Machine-learning estimates for materials that may not exist:

crystal	functional	remark	estimated band gap energy by the Tauc method [eV]
non-crystalline 44WO₃–29ZrO₂–27GeO₂ (mol%)	ML-r2SCAN with HSE06's shift	a learned potential made the glass; this method failed a lab check	4.32
amorphous Mo30Ag18Ge7Te45	ML-r2SCAN with HSE06's shift	a learned potential made the glass; this method failed a lab check	1.19
non-crystalline Ge₁₂Si₁₇Te₇₁	ML-r2SCAN with HSE06's shift	a learned potential made the glass; this method failed a lab check	0.78
amorphous Hf50Al50 oxynitride with 24% N	ML-r2SCAN with HSE06's shift	a learned potential made the glass; this method failed a lab check	4.17
amorphous Ge52P21Al27	ML-r2SCAN with HSE06's shift	a learned potential made the glass; this method failed a lab check	1.25
amorphous B5Fe2Te80S13	ML-r2SCAN with HSE06's shift	a learned potential made the glass; this method failed a lab check	0.58
non-crystalline 41.8Ta₂O₅–50.7SiO₂–7.5Al₂O₃ (mol%)	ML-r2SCAN with HSE06's shift	a learned potential made the glass; this method failed a lab check	4.96
non-crystalline Sn₀.₇₈La₀.₁₆Al₀.₀₆O₁.₁₀₈N₀.₅₂₁	ML-r2SCAN with HSE06's shift	a learned potential made the glass; this method failed a lab check	2.32
non-crystalline 68.2SiO₂–13.6B₂O₃–18.2MgO (mol%)	ML-r2SCAN with HSE06's shift	a learned potential made the glass; this method failed a lab check	7.07
amorphous P10Ge10Te45S35	ML-r2SCAN with HSE06's shift	a learned potential made the glass; this method failed a lab check	0.85
non-crystalline 41.5Ga₂O₃–46.2SiO₂–12.3In₂O₃ (mol%)	ML-r2SCAN with HSE06's shift	a learned potential made the glass; this method failed a lab check	3.69
amorphous Mg38Nb35W18Y9 oxide	ML-r2SCAN with HSE06's shift	a learned potential made the glass; this method failed a lab check	4.34